However they are worded, all statements below give machine-learned estimates of the named method's results, not calculations or measurements. Some random noise has been added.

The ML-predicted HSE06 binding energy (positive if they attract) (between neutral defects) for an interstitial N atom paired with a substitutional C atom in Si (silicon) is about 0.7 eV.
For the pair binding energy (neutral charge states, negative if unbound) of the nearest-neighbour pair of an added Zr atom on top of the layer and a single P atom replacing Te in 1L MoTe₂, ML-predicted HSE06 yields 1.0 eV.
We consider the Pt_i defect placed at the LaSi-on-SiGe (001) interface (remark: an idealized interface), for which the ML-predicted r²SCAN bulk-to-interface transfer energy (dopant energy at the best interface site minus that in the semiconductor) is -2.6 eV.
The table lists the ML-predicted HSE06 binding energy (positive if they attract) (between neutral defects) for the As_Si–Pd_Si pair in silicon (Si) as about 2.25 eV.
Checked the ML-predicted r²SCAN dopant segregation energy for Ga at a site normally held by Si at the interface of Si (001) with an overlayer of Ti₂AlN (remark: an idealized interface) and got -0.93 eV.
Checked the ML-predicted HSE06 binding energy for neutral pair from neutral constituents (positive if bound) for interstitial C next to interstitial N in wurtzite BeO (P63mc) and got 3.7 eV.
In ML-predicted HSE06, the E_bind (isolated defects minus complex) for neutral defects associated with a Fe–Ni defect pair (Fe_i–Ni_Ge) in zinc-blende Si0.5Ge0.5 (chemically ordered alloy) is 2.0 eV.
The ML-predicted HSE06 data give the interstitial binding energy (relative to the existing neutral cluster and a distant neutral interstitial, positive if bound) for a single Cu interstitial trapped by the NV complex in α-germanium as about 3.4 eV.
The interstitial trapping energy (energy before capture minus energy after, neutral charge states throughout) for the Ta_i defect added to a cluster of two Ga substituted next to a vacancy in diamond cubic Si (Fd-3m), according to ML-predicted HSE06, is 2.7 eV.
As for a dopant-vacancy complex of composition Ge3V in diamond cubic Si (Fd-3m) after capturing an interstitial S atom, the trap binding energy (last interstitial only, all species neutral, positive if trapped) with ML-predicted HSE06 comes out at 5.0 eV.
The ML-predicted r²SCAN result for the best-site segregation energy (interface minus semiconductor interior) of the P-on-Ge substitution at the junction of W (bcc) and Ge (001) (remark: an idealized interface) is about -1.87 eV.
In ML-predicted HSE06, the binding energy (positive if they attract) (between neutral defects) associated with interstitial F next to interstitial Ru in BN (F-43m) is 4.6 eV.
Next is an interface between Be and Ge (110) containing the Ni_i defect (remark: an idealized interface), where ML-predicted r²SCAN puts the segregation energy (minimum dopant energy over interface sites minus its energy within the semiconductor) at about -1.81 eV.
The value we adopt for the ML-predicted HSE06 full dissociation energy (cost of separating the cluster into a vacancy and individual dopants, all neutral) of the GeAlV cluster in diamond cubic silicon is 2.3 eV.
In this work, the binding energy (positive if they attract) (between neutral defects) for a Mo–Be defect pair (Mo_i–Be_Ge) in Ge at the ML-predicted HSE06 level is 2.3 eV.
Within the ML-predicted r²SCAN approximation, the work of separation (relaxed separated slabs minus the joined interface, per unit area, with the impurity on its preferred side) for an interface holding F at a coverage of 0.60 ML between TiN (001) and HfO₂ (101) (tetragonal zirconia type) (remark: not checked against measurements) takes the value about 0.06 J/m².
According to ML-predicted r²SCAN, the work of separation (relaxed separated slabs minus the joined interface, per unit area, with the impurity on its preferred side) for AgMg (110)/In₂O₃ (110) (bixbyite type) with 7.6e14 S atoms per square centimetre between film and substrate (remark: not checked against measurements) equals about 1.7 J/m².
We report the ML-predicted r²SCAN segregation energy (dopant energy at the best interface site minus that inside the semiconductor) for an extra Cl atom between lattice sites at the buried interface of Hf₂Au-covered Si (110) (remark: an idealized interface) as -4.2 eV.
